## potassium lithium niobium selenide K2LiNbSe4 [C2221]
ML-r2SCAN+rVV10 results
effective hole mass: 1.21 m₀

## Li2LaAgBr2Cl4 [P-1]
ML-r2SCAN+rVV10 results
effective hole mass: 3.7 m₀

## magnesium zinc phosphide Mg2ZnP2 [I-42d]
ML-r2SCAN results
effective hole mass: 0.60 m₀

## Ba7Ir(BO3)6 [R-3]
ML-r2SCAN results
effective hole mass: 20.4 m₀